Machine-learning estimates, not calculations

SrMg(100) on a Bi₂Se₃(0001) substrate by estimated r²SCAN+rVV10 (remark: this method failed a lab check: work of separation) -> work of separation 2.32 J/m2
Ta-ended tungsten carbide-structured TaN(101̄2)/Pd(111) interface by estimated r²SCAN+rVV10 (remark: this method has passed no lab check, and failed one on pairs that react) -> work of separation 4.86 J/m2
Fm-3m CoSi2(110) on Ia-3 Dy2O3(110) by estimated r²SCAN+rVV10 (remark: this method failed a lab check: work of separation) -> work of separation 1.71 J/m2
Zr₃Si(100) on a LuMg(110) substrate by estimated r²SCAN+rVV10 -> work of separation 2.69 J/m2
Ir₂Si(100) on an Y₄C₅(100) substrate by estimated r²SCAN+rVV10 -> work of separation 3.03 J/m2
Pnma SrGd2O4(001) on I23 Bi12GeO20(100) by estimated r²SCAN+rVV10 -> work of separation 1.26 J/m2
P4/mmm MnPt(101) on R-3 CaSnO3(01-12) by estimated r²SCAN+rVV10 (remark: this method failed a lab check: work of separation) -> work of separation 1.53 J/m2
Cu₂O(111)/Cu₃Au(111) interface by estimated r²SCAN+rVV10 (remark: this method failed a lab check: a work of adhesion's change between two substrates) -> work of separation 1.88 J/m2
Pt(111) on a Li₂CN₂(101) substrate by estimated r²SCAN+rVV10 (remark: this method failed a lab check: work of separation) -> work of separation 0.98 J/m2
Fm-3m Ag(110) on Fd-3m Fe3O4(110) by estimated r²SCAN+rVV10 -> work of separation 1.29 J/m2
TiIr₃(111) on a Fe(111) substrate by estimated r²SCAN+rVV10 -> work of separation 4.2 J/m2
Ba₃Nb₂O₈(011̄2) on a cubic CdS(110) substrate by estimated r²SCAN+rVV10 -> work of separation 0.94 J/m2
P63mc Ru7B3(10-10) on I4/mmm ZrH2(101) by estimated r²SCAN+rVV10 -> work of separation 3.62 J/m2
TiGa₃(112) on an Y₂C(0001) substrate by estimated r²SCAN+rVV10 -> work of separation 2.53 J/m2
PdSi(011) on an InN(101̄0) substrate by estimated r²SCAN+rVV10 (remark: this method failed a lab check: work of separation) -> work of separation 2.87 J/m2
NbTe₄(100) on a Zr₂N₂S(0001) substrate by estimated r²SCAN+rVV10 (remark: this method failed a lab check: work of separation) -> work of separation 0.49 J/m2
AgAlTe₂(110) on a Rb₂PtS₂(001) substrate by estimated r²SCAN+rVV10 -> work of separation 0.3 J/m2
Fm-3m Cu(100) on P63/mcm Ti5Si3(10-11) by estimated r²SCAN+rVV10 -> work of separation 3.28 J/m2
Pd(111) on an InGaO₃(0001) substrate by estimated r²SCAN+rVV10 (remark: this method failed a lab check: work of separation) -> work of separation 1.19 J/m2
YSe(100) on a CaMg₂Bi₂(0001) substrate by estimated r²SCAN+rVV10 (remark: this method failed a lab check: work of separation) -> work of separation 0.74 J/m2
GaPO₄(0001) on a MgCl₂(0001) substrate by estimated r²SCAN+rVV10 -> work of separation 0.15 J/m2
Sb(0001) on Sc2Si2O7(110) (thortveitite structure) by estimated r²SCAN+rVV10 (remark: this method failed a lab check: a work of adhesion's change between two substrates) -> work of separation 0.29 J/m2
LuN(100) on a Ca₂Ta₂O₇(100) substrate by estimated r²SCAN+rVV10 -> work of separation 1.01 J/m2
Ag(111) on a RuSb₂(110) substrate by estimated r²SCAN+rVV10 (remark: this method failed a lab check: work of separation) -> work of separation 1.29 J/m2
ZrPtGe(001) on a Sr₄As₂O(110) substrate by estimated r²SCAN+rVV10 (remark: this method failed a lab check: work of separation) -> work of separation 1.24 J/m2
Fd-3m Fe3O4(100) on Pnma SrNbO3(010) by estimated r²SCAN+rVV10 -> work of separation 2.74 J/m2
IrSi(011)/Cr(110) interface by estimated r²SCAN+rVV10 (remark: this method has passed no lab check, and failed one on pairs that react) -> work of separation 3.61 J/m2
Tm(101̄0) on a NiAs(101̄1) substrate by estimated r²SCAN+rVV10 -> work of separation 3.72 J/m2
YbIn(100) on a RbHoSe₂(101̄4) substrate by estimated r²SCAN+rVV10 (remark: this method failed a lab check: work of separation) -> work of separation 1.03 J/m2
MgGeP₂(001) on a PrSF(001) substrate by estimated r²SCAN+rVV10 -> work of separation 0.9 J/m2
Fm-3m Cu(110) on Cmcm ZrSi(001) by estimated r²SCAN+rVV10 -> work of separation 3.15 J/m2
IrSi(010) on a cubic CdSe(110) substrate by estimated r²SCAN+rVV10 (remark: this method failed a lab check: work of separation) -> work of separation 1.39 J/m2